According to ML-DFT-r2SCAN, the (10-12) surface of Sc4SnSi3 (space group P63/mmc) has a work function of 3.55 eV.

According to ML-RPBE, a HgLu(2 2 1) slab (space group Pm-3m) has an adsorption energy of CO calculated with the RPBE functional of -1.43 eV.

According to ML-r2SCAN+U, CoMn3La2Li5O13 (space group R-3) has a mh* of 4.3 m₀.

At the ML-r2SCAN+rVV10 with HSE06 band edges level, monolayer MoTe2 on Pd(100) (remark: this method failed a lab check) shows a Schottky barrier height for electrons of 0.86 eV.

At the ML-DFT-r2SCAN level, Ta3Be on amorphous ZrO2 (remark: a learned potential made the glass; this method failed a lab check) shows a Φm,eff of 3.94 eV.

At the ML-DFT-r2SCAN level, an IrSbSe(1 0 -1) slab (space group P2/m) shows a surface energy of 1.11 J/m2.

According to ML-DFT-r2SCAN, Ba2AgZn (space group P63/mmc) has an intraband plasma energy at the r2SCAN level of 3.03 eV.

At the ML-r2SCAN+rVV10 level, a-(Nb2O5)0.42(Sc2O3)0.27(Bi2O3)0.17(Y2O3)0.14 (remark: a learned potential made the glass) shows a Young's modulus of elasticity of 91 GPa.

According to ML-r2SCAN+rVV10, Fm-3m CaO (100) on a Fm-3m TaN (100) substrate (remark: this method failed a lab check) has an ideal work of separation (W_sep) of 1.00 J/m2.

At the ML-RPBE level, an YSi5(1 0 0) slab (space group P4/m) shows a nitrogen adsorption energy calculated with the RPBE functional of -0.74 eV.

At the ML-DFT-HSE06 level, Zr3La6N10 (space group C2/m) shows a predicted energy gap of 1.02 eV.

At the ML-r2SCAN+rVV10 level, a-BaO–Ta2O5–ZrO2 (84.7 mol% BaO, 5.8 mol% Ta2O5, 9.5 mol% ZrO2) (remark: a learned potential made the glass) shows a volumetric mass density of 5.73 g/cc.

At the ML-DD-RSH-CAM level, Mo on the K site in K2Mo2O7 (potassium dimolybdate) (space group C2/m) (remark: further charges may be stable) shows a (+/0) defect level above the top of the valence band of 5.73 eV.

At the ML-DFT-r2SCAN level, a low cordierite Al4Mg2Si5O18(1 3 1) slab (from the bulk band edges) shows an ionization potential of 8.13 eV.

At the ML-r2SCAN with HSE06 band edges level, ZnSe (001) with a PdSn3 overlayer (remark: this method failed a lab check) shows a Schottky barrier height for electrons of 1.02 eV.

At the ML-r2SCAN+U level, KCuO3 (space group P2_1/c) shows a predicted energy gap of 1.41 eV.

At the ML-r2SCAN+rVV10 level, amorphous Hf73Zr16Pt11 oxide (remark: a learned potential made the glass) shows a formation energy of -3.50 eV per atom.

At the ML-DFT-r2SCAN level, ZrTa3Zn4 (space group Cc) shows a predicted energy gap of 0.00 eV.

According to ML-r2SCAN+rVV10, a-Nb53N27H20 (at.%, 2.311 g/cm3) (remark: a learned potential made the glass) has a formation energy of -0.59 eV per atom.

At the ML-HSE06 + spin-orbit coupling level, the interface of In0.1875Al0.6875Ga0.125As with CdxMg1−xS (x = 0.125) on a (001) InP substrate (remark: this method failed a lab check) shows a valence-band offset (In0.1875Al0.6875Ga0.125As minus Cd0.125Mg0.875S) of 1.96 eV.

According to ML-r2SCAN with HSE06 band edges, diamond (111) with a NiSi2 overlayer (remark: this method failed a lab check) has a Schottky barrier height for electrons of 4.38 eV.

According to ML-DFT-r2SCAN, a-(B2O3)0.45(ZnO)0.45(Al2O3)0.101 (remark: a learned potential made the glass) has a static dielectric constant ε0 of 6.68.

At the ML-DFT-r2SCAN level, BiN (space group Pnma) shows a compression modulus of 24.4 GPa.

According to ML-DFT-r2SCAN, a Mn3Pt(1 1 0) slab (space group Pm-3m) has a surface energy of 1.88 J/m2.